# Output of a DFT surrogate for materials that may not exist

Pd8Bi2S in Immm by ML-r2SCAN+rVV10 → predicted electronic band gap 0.00 eV
a-(HfO$_2$)$_{0.562}$(Nb$_2$O$_5$)$_{0.25}$(TiO$_2$)$_{0.187}$ by ML-r²SCAN (remark: a learned potential made the glass) → static k value 21.2